AlTeS2 in R-3m, (11-26) surface by ML-DFT (r2SCAN) => H2O adsorption energy (r2SCAN) -0.7 eV
amorphous Si64Al30Ta6 oxide by an ML model of a learned potential => mass density 2.6 g/cm3
tetragonal Sr3SnO5 (strontium tin oxide) in I4/mcm, missing Sn atom, in the growth that favours it most by ML-r²SCAN with HSE06 band edges (remark: further charges may be stable) => ΔHf (EF = E_VBM + Eg/2) 2.7 eV
Er(SeO3)F in P21/c by ML-DFT (r2SCAN) => mh* 3.1 m₀
Ni3Ta/a-SiO2 by ML-DFT (r2SCAN) (remark: a learned potential made the glass; this method failed a lab check) => Φm,eff 4.3 eV
Mg2Au contact to AlN(000-1) by ML-r²SCAN with HSE06 band edges (remark: this method failed a lab check) => electron injection barrier 2.1 eV
Cd(0001) on a PdCoO2(01−11) substrate by ML-r²SCAN+rVV10 (remark: this method failed a lab check) => reversible work per unit area to separate the interface into two free surfaces 1.7 J m⁻²
Ti2AlC3 in Fd-3m by ML-DFT (r2SCAN) => estimated energy band gap 0.0 eV